| formula | space group | case | method | remark | (-1/0) level relative to the valence band maximum [eV] |
|---|---|---|---|---|---|
| sinoite (Si₂N₂O) | - | vacant oxygen site | ML-HSE06 | further charges may be stable | 5.82 |
| InAlAs2 | R3m | Y on In's site | ML-HSE06 | further charges may be stable | 1.78 |
| Ba1 Bi2 O6 | P-31m, No. 162 | vanadium-on-bismuth substitution | ML-HSE06 | further charges may be stable | 2.49 |
| ScVO2(SeO3)2 | P21/c | Ni on V's site | ML-r2SCAN with HSE06 band edges | further charges may be stable | 2.00 |